Estimates for ideal, clean interfaces

- film of Hf₅Ge₃ (101̄0) on ZnAl₂O₄ (110): ML-r2SCAN+rVV10 (remark: this method failed a lab check: work of separation) work per unit area to separate the interface into two free surfaces 2.55 J m⁻²
- film of NbSb₂ (201̄) on cubic La (111): ML-r2SCAN+rVV10 work per unit area to separate the interface into two free surfaces 2.46 J m⁻²